Estimates from a network trained on simulations for real and hypothetical materials (not calculations):

ML-r²SCAN predicts that barium copper silicide (Ba2Cu3Si5) (Ibam, orthorhombic) has a shear modulus of 49 GPa.
ML-r²SCAN gives Bi6Cd4IBr (F222, orthorhombic) a static dielectric constant of 24.1.
ML-r²SCAN predicts that titanium vanadium indium selenide (Ti2V2InSe8) (Fmm2, orthorhombic) has an electron effective mass of 2.18 m_e.
ML-r²SCAN with HSE06 band edges predicts that TaGe2 on ZnO(000-1) (remark: this method failed a lab check) has an electron barrier of 0.27 eV.
ML-HSE predicts that Mg3Ag5 intermetallic (P4/mmm, tetragonal) has an estimated band gap of 0.00 eV.
ML-r²SCAN gives a (311) slab of iron vanadium sulfide (FeV4S8) (F-43m, cubic) a surface energy of 0.47 J/m2.
ML-r²SCAN+rVV10 gives Na2RaP2 (I4/mmm) (at 300 K) an isotopically pure lattice thermal conductivity of 2.08 W/(m K).
ML-r²SCAN+U+rVV10 predicts that Pb2Sn2ThHfO8 (R-3m, rhombohedral) has a bulk modulus of 65 GPa.
ML-HSE06 with spin-orbit coupling where it matters, over all directions predicts that TlLi2PS4 (I-42m, tetragonal) (carriers: electrons) has an electron effective mass of 0.55 m_e.
ML-HSE predicts that a (100) slab of WO5Li (Pna21, orthorhombic) (from the bulk band edges) has an ionization potential of 8.26 eV.
ML-r²SCAN gives Ir2BiSr2Ba2O11 (Amm2, orthorhombic) an estimated band gap of 0.00 eV.
ML-r²SCAN predicts that Gd6SO12 (R-3, rhombohedral) has a static dielectric constant of 17.8.